The numbers that follow are not calculations or measurements: all are machine-learned estimates of what the specified method would give. Some random noise has been added.

For reference, the surrogate DFT-HSE06 E_bind (> 0 is attractive) for neutral pair from neutral constituents for the Au-vacancy pair (Au_Ti–V_Ti) in rutile titanium dioxide is about 0.9 eV.
Property: binding energy (positive if they attract) (between neutral defects); system: a pair made of F replacing S and Li replacing Mo (F_{S}–Li_{Mo}) in 2H-molybdenum disulfide; surrogate DFT-HSE06 value: 2.19 eV.
With exchange and correlation described by surrogate DFT-HSE06, the pairing energy for neutral defects (> 0 is attractive) for a Mn_Hf-Si_O pair in monoclinic HfO2 is 3.75 eV.
Note on the S(i)–F(O) complex in alpha-Al2O3: binding energy (positive if they attract) (between neutral defects) with surrogate DFT-HSE06 is 3.8 eV.
Turning to H on O's site next to interstitial H in InGaZnO4 (P2/m, an ordered alloy), the surrogate DFT-HSE06 binding energy E_b (energy cost of separating the pair) for neutral pair from neutral constituents amounts to about 0.5 eV.
Checked the surrogate DFT-HSE06 binding energy E_b (positive if bound) for neutral pair from neutral constituents for Y on Ga's site next to interstitial O in wurtzite GaN (P63mc) and got about 1.0 eV.
Within surrogate DFT-HSE06, the association energy (neutral defects, positive means attraction) for a defect pair of a lithium dopant on a boron site and an interstitial vanadium atom in zincblende boron arsenide comes to 2.55 eV.
The value we adopt for the surrogate DFT-HSE06 pairing energy for neutral pair from neutral constituents (positive if bound) of Te_Se–Ag_i in 2H-WSe2 is 0.15 eV.
For the complex formed by an interstitial copper atom and an interstitial chlorine atom in 3C-SiC (F-43m), surrogate DFT-HSE06 gives the E_bind (> 0 is attractive) for neutral pair from neutral constituents as 2.0 eV.
According to surrogate DFT-HSE06, the binding energy of the complex for neutral pair from neutral constituents (energy cost of separating the pair) for a niobium–nickel defect pair (Nbᵢ–Niᵢ) in tetragonal germania equals 0.68 eV.
